These calculated values have been blurred a little, so none is exact

ferroelectric orthorhombic hafnium oxide, Y at the Hf position paired with Ti at the Hf position by approximate HSE06 (remark: the host may rearrange around Ti_Hf–Y_Hf(+1)) -> transition level above valence band (+1/0) 0.95 eV
monoclinic gallium oxide, S at the O position paired with Li at the Ga position by approximate HSE06 (remark: Li_Ga–S_O(+6) may not be converged; S_O(+4) may not be converged; the host may rearrange around S_O(+4)) -> binding energy (positive if they attract) (Li_Ga(+1) + S_O(+4) + h⁺ → Li_Ga–S_O(+6)) 6.27 eV
diamond cubic Si in Fd-3m, Ga on Si's site next to interstitial Fe by approximate HSE06 -> binding energy (positive if they attract) (Ga_Si(-1) + Fe_i(+1) → Ga_Si–Fe_i(0)) 0.64 eV
bulk 2H-molybdenum disulfide, interstitial W (W_{i}) diffusion, neutral charge state, unpaired electrons: 2 by approximate r²SCAN (remark: r2SCAN's barrier changed by +0.12 eV from the smaller supercell to the larger, so it may not be converged in the cell's size; In r2SCAN a form with the displaced host atom further from the guest, or the host further rearranged, lies up to 0.1 eV below the lowest compact form) -> migration barrier (within the (0 0 1) plane) 1.09 eV
GeO2 in P3121, Hf migration by the interstitial mechanism, α-quartz, charge +2 by approximate r²SCAN (remark: The program warned of excitonic_instability at the lowest form or on the highest hop, so an electronic state may not be the lowest; At the highest saddle the closed shell isn't the lowest electronic state) -> migration barrier (along [0 0 1]) 2.21 eV
wurtzite ZnO in P63mc, N on O's site next to S on O's site by approximate HSE06 (remark: N_O–S_O can rearrange into a lower defect) -> binding energy (positive if they attract) (N_O(0) + S_O(0) → N_O–S_O(0)) 0.16 eV
corundum (alumina), Si at the Al position paired with C at the Al position by approximate HSE06 -> binding energy (positive if they attract) (C_Al(+1) + Si_Al(+1) → C_Al–Si_Al(+2)) 0.08 eV
BAs in F-43m, Na migration by the interstitial mechanism, zinc-blende, charge +1 by approximate r²SCAN -> migration barrier (in all three dimensions) 2.15 eV